Read every value below as a machine-learned estimate of what the stated method would give, not as a calculation or measurement. Some random noise has been added.

What does ML-DFT-HSE06 give for the complex binding energy for neutral defects (isolated defects minus complex) of the Te–La complex (Te_{Si}–La_{Si}) in Si-I? 2.4 eV.
The entry for a film of Al3Sc(111) on delafossite-type PtCoO2(01-12) with B at 4.1 atoms per nm² at the interface (remark: this method has passed no lab check, and failed one on pairs that react) records the ML-r²SCAN+rVV10 work of adhesion (energy per area to part the interface into relaxed surfaces, leaving the impurity where the energy is lower) as 2.7 J m⁻².
For NiAl(110) in contact with Si-terminated 312 MAX-type Ti3SiC2(0001) across an interface containing 7.8 S atoms per square nanometre (remark: not checked against measurements), the relaxed work of separation expected from ML-DFT-r2SCAN is 0.14 J m⁻².
Modelling an extra vanadium atom between lattice sites at an interface site in the Mo/Si(110) stack (remark: an idealized interface) with ML-DFT-r2SCAN, one finds that the segregation energy (energy change on moving the dopant from inside the semiconductor to its most stable interface site) is -2.9 eV.
The ML-DFT-r2SCAN number for the segregation energy (dopant energy at the best interface site minus that inside the semiconductor) of an interstitial Pt atom at the interface of MgGa2 (relaxed from COD 1523559) on Si(111) (remark: an idealized interface) is about -2.5 eV.
The binding energy of the complex (neutral defects, positive if bound) obtained with ML-DFT-HSE06 for silver substituting for silicon complexed with a boron interstitial in zinc-blende Si$_{0.5}$Ge$_{0.5}$ (long-range-ordered alloy) is 2.76 eV.
The relaxed work of separation (cost per unit area of detaching the film, with the impurity on the more favourable face) that ML-DFT-r2SCAN assigns to B-terminated CuAl2-type W2B(001) coated with Tl(0001), with 4.1 atoms of F per square nanometre at the boundary (remark: not checked against measurements) is 0.69 J m⁻².
For an extra H atom between lattice sites at the interface between Mo3Si and Ge(110) (remark: an idealized interface), ML-DFT-r2SCAN gives the segregation energy (dopant energy at the best interface site minus that inside the semiconductor) as -0.84 eV.
Method: ML-DFT-r2SCAN; property: work of separation (relaxed separated slabs minus the joined interface, per unit area, with the impurity on its preferred side); structure: the Sb(0001)/CuAl2-type W2B(101) stack with N at 10.9 atoms per nm² between the layers (remark: not checked against measurements); value: about 0.1 J m⁻².
Entry for a layer of Sn(100) on a substrate of SiC(11-20) (4H type) with 1.1e15 O atoms per square centimetre sandwiched between them (remark: this method failed its lab check): ML-r²SCAN+rVV10 separation energy per unit area (after relaxation, impurity kept on the side that minimizes the energy) = about 2.5 J m⁻².
Checked the ML-DFT-HSE06 binding energy (positive if they attract) (between neutral defects) for Y on Ge's site next to interstitial vanadium in diamond-cubic Ge (Fd-3m) and got 1.7 eV.
For the binding energy (positive if they attract) (between neutral defects) for the nickel-copper pair (Ni_{i}–Cu_{i}) in monoclinic zirconium dioxide, the ML-DFT-HSE06 value is about 0.1 eV.
We consider an overlayer of Rh(111) on β-NaFeO2-type LiGaO2(010) with an amount of B equivalent to 2/3 ML at the buried interface (remark: this method failed a lab check: a work of adhesion's change between two substrates), for which the ML-r²SCAN+rVV10 relaxed interfacial work of separation is 2.62 J m⁻².
